Machine-learning estimates, not calculations

| formula | method | remark | ideal work of separation [J/m²] |
|---|---|---|---|
| hexagonal HfB2(10-11)/cubic PbTe(100) | ML-r2SCAN+rVV10 | this method failed a lab check: work of separation | 1.53 |